Compound & Space group & Method & Resistivity times mean free path [×10⁻¹⁶ Ω m²] \\
\hline
Zn2Cu2Ni4W5 & I4mm & ML-DFT (r2SCAN) & 14.1 \\